Ba2AlTaO6 in Fm-3m by ML-DFT-r2SCAN -> mean electron mass 1.1 m_e
Ba₄P₃ in Pbam, No. 55 by ML-r2SCAN+rVV10 -> mean electron mass 1.0 m_e
Sr4CaAm2O8 in C2/c by ML-DFT-r2SCAN -> mean electron mass 9 m_e
Li3TaTe4 in I-42m by ML-r2SCAN+rVV10 -> mean electron mass 1.3 m_e
Li4ZrS4 in C2/m by ML-DFT-r2SCAN -> mean electron mass 0.7 m_e
Ag₄GeTe₃ in Cc, No. 9 by ML-r2SCAN+rVV10 -> mean electron mass 0.3 m_e
Li₂RbSbI₆ in R3̄, No. 148 by ML-r2SCAN+rVV10 -> mean electron mass 0.9 m_e
C₁₂H₁₅N₃S in P1̄, No. 2 by ML-r2SCAN+rVV10 -> mean electron mass 5 m_e
LiBiO2(OH)2 in C2/c by ML-r2SCAN+rVV10 -> mean electron mass 0.5 m_e
C₂₀H₁₄BN in P2₁, No. 4 by ML-r2SCAN+rVV10 -> mean electron mass 6 m_e
Fe₇H₁₄Cl₄O₃ in P1̄, No. 2 by ML-r2SCAN+rVV10 -> mean electron mass 20 m_e
Po4Pb3CO8 in P1 by ML-r2SCAN+U -> mean electron mass 0.4 m_e
MgTiO₂F₂ in Pc, No. 7 by ML-DFT-r2SCAN -> mean electron mass 5 m_e
CaSn₂Br₆ in P3₁, No. 144 by ML-r2SCAN+rVV10 -> mean electron mass 0.9 m_e
CaTi4(AsS4)6 in R-3 by ML-DFT-r2SCAN -> mean electron mass 4 m_e
Lu4U4SnWO18 in P-1 by ML-r2SCAN+U -> mean electron mass 10 m_e
Ba₂LiLuB₈Se₁₆ in P1̄, No. 2 by ML-DFT-r2SCAN -> mean electron mass 1.6 m_e
Tl₃Bi₂CrS₆ in C2/m, No. 12 by ML-DFT-r2SCAN -> mean electron mass 0.4 m_e
Rb₃SiS₃ in C2/m, No. 12 by ML-r2SCAN+rVV10 -> mean electron mass 0.6 m_e
ordered Ba₂Al₀.₅Ga₁.₅Te₅ in P2₁/c, No. 14 by ML-DFT-r2SCAN -> mean electron mass 0.9 m_e
Sr₂HoNbO₆ in Fm3̄m, No. 225 by ML-DFT-r2SCAN -> mean electron mass 0.8 m_e
Sr₂S₃O₈ in C2/m, No. 12 by ML-DFT-r2SCAN -> mean electron mass 2.6 m_e
KSn4As3O in P4/m by ML-r2SCAN+rVV10 -> mean electron mass 0.4 m_e
CsLi₂TlTiO₄ in Pbam, No. 55 by ML-r2SCAN+rVV10 -> mean electron mass 1.3 m_e
LuCN₂ in Pnma, No. 62 by ML-DFT-r2SCAN -> mean electron mass 1.0 m_e
Nb₉AsO₂₅ in I4̄, No. 82 by ML-DFT-r2SCAN -> mean electron mass 1.3 m_e
Ba₂CeTiO₆ in C2/m, No. 12 by ML-DFT-r2SCAN -> mean electron mass 26 m_e
Co₂In₃Nb(AsO₄)₆ in R3, No. 146 by ML-r2SCAN+U -> mean electron mass 1.2 m_e
RbCrSnTe₃ in P2₁/m, No. 11 by ML-r2SCAN+rVV10 -> mean electron mass 1.2 m_e
Sr₂InAlO₅ in Cmc2₁, No. 36 by ML-DFT-r2SCAN -> mean electron mass 0.4 m_e
Sr₆Er₂V₅O₁₉ in P1, No. 1 by ML-r2SCAN+U -> mean electron mass 2.3 m_e
ordered Sr₀.₅Ca₀.₅SnO₃ in R3̄, No. 148 by ML-DFT-r2SCAN -> mean electron mass 0.4 m_e